1. Mg8B5N10I [Imma], C on N's site: ML-r²SCAN with HSE06 band edges (remark: further charges may be stable) trap depth E_c − E_t (0/-) 1.8 eV
2. GaTe [P63/mmc], S on Te's site: ML-HSE06 (remark: further charges may be stable) trap depth E_c − E_t (0/-) 0.0 eV
3. YTaO4 [#14], Fe_Ta: ML-r²SCAN with HSE06 band edges (remark: further charges may be stable) trap depth E_c − E_t (0/-) 3.7 eV
4. Ag2CdSnSe3S [#8], vanadium dopant on a Sn site: ML-HSE06 (remark: further charges may be stable) trap depth E_c − E_t (0/-) 0.2 eV
5. Ca4TiN4 [P-1], Al on Ti's site: ML-r²SCAN with HSE06 band edges (remark: further charges may be stable) trap depth E_c − E_t (0/-) 1.8 eV
6. Li2BeSnS4 [#121], v_Li: ML-HSE06 (remark: further charges may be stable) trap depth E_c − E_t (0/-) 2.3 eV
7. AlPS4 [#112], La_Al: ML-r²SCAN+rVV10 with HSE06 band edges (remark: further charges may be stable) trap depth E_c − E_t (0/-) 0.4 eV
8. Zn4TeSe3 [P-43m], As on Se's site: ML-HSE06 (remark: further charges may be stable) trap depth E_c − E_t (0/-) 1.8 eV